# Estimates from a network trained on simulations for known or invented materials (not simulated directly)

Formula & Symmetry & Case & Method & Remark & Result \\
\hline
Ca₂Sc₂Sb₂P & I4/mmm, no. 139 & - & ML-r2SCAN+rVV10 & - & modulus of elasticity in shear 34 GPa \\
La4CoSn2 & C2/m & - & ML-r2SCAN meta-GGA & - & bulk modulus 45 GPa \\
Zn₂Ni₇Pt₄Rh₆ & P6̄, no. 174 & - & ML-r2SCAN meta-GGA & - & estimated band-gap energy 0.0 eV \\
Fr₅Rb₅Ag₂Pt₄ & I4̄, no. 82 & - & ML-r2SCAN+rVV10 & - & me* 0.5 mₑ \\
monolayer MoSSe (Se side down) on Ta2Se & - & - & ML-r2SCAN+rVV10 & - & Wad (unrelaxed) 0.3 J/m2 \\
weberite Sr₂Sb₂O₇ & - & La(Sr), defect formation energy minimized over growth conditions & ML-r2SCAN with HSE06 band edges & further charges may be stable & formation energy with the Fermi level at midgap -1.3 eV \\
amorphous SiMgTiOxNy (Si:Mg:Ti = 69:25:6, O:N = 69:31) & - & - & ML-r2SCAN meta-GGA & a learned potential made the glass & estimated electronic gap counting tail states 2.3 eV \\
Th₃ZrO₈ & R3̄m, no. 166 & - & ML-HSE06 hybrid DFT & - & heat of formation -3.8 eV per atom \\